Approximate values from a learned model for known or invented materials:

We ran ML-DFT (r2SCAN) on Sc₂IrRh₃Sn₄ in P4̄m2 and found that its energy of the lowest-lying plasmon is 14.9 eV.
We ran ML-DFT (r2SCAN) on La₂RuRh₃Ga₄ in P4̄m2 and found that its energy of the lowest-lying plasmon is 13.4 eV.
We ran ML-DFT (r2SCAN) on Y2PdAuGa4 in Amm2 and found that its energy of the lowest-lying plasmon is 13.9 eV.
We ran ML-DFT (r2SCAN) on ThZn12Cu6Ni3 in C2/c and found that its energy of the lowest-lying plasmon is 13.2 eV.
We ran ML-DFT (r2SCAN) on WCo₃ in P6₃/mmc and found that its energy of the lowest-lying plasmon is 13.3 eV.
We ran ML-DFT (r2SCAN) on Mg₃C in R3̄c and found that its energy of the lowest-lying plasmon is 10.9 eV.
When LaPd₆Ge₂ in P4/mmm is calculated with ML-DFT (r2SCAN), the energy of the lowest-lying plasmon is 11.9 eV.
When CaIn₅Cu₄Pd₄ in Fddd is calculated with ML-DFT (r2SCAN), the energy of the lowest-lying plasmon is 11.4 eV.
We ran ML-DFT (r2SCAN) on Cu₃As₄ in C2/m and found that its energy of the lowest-lying plasmon is 18.1 eV.
We ran ML-DFT (r2SCAN) on Zr₆IrBi₂ in P6̄2m and found that its energy of the lowest-lying plasmon is 16.8 eV.
When BaY₃Te₄ in Cmmm is calculated with ML-r²SCAN+rVV10, the energy of the lowest-lying plasmon is 10.8 eV.
When Ag₁₆SbPd₃Pt₁₆ in P1 is calculated with ML-DFT (r2SCAN), the energy of the lowest-lying plasmon is 22.2 eV.
We ran ML-r²SCAN+rVV10 on La₂AgZrAs₄ in P2/m and found that its energy of the lowest-lying plasmon is 15.0 eV.
When Ca₆Nb₅Ag in R3̄m is calculated with ML-DFT (r2SCAN), the energy of the lowest-lying plasmon is 10.5 eV.
We ran ML-DFT (r2SCAN) on NpTi₆Nb₃As₇ in I4̄m2 and found that its energy of the lowest-lying plasmon is 19.1 eV.
When Mg₃Ir₅B₂ in P4/mbm is calculated with ML-DFT (r2SCAN), the energy of the lowest-lying plasmon is 20.4 eV.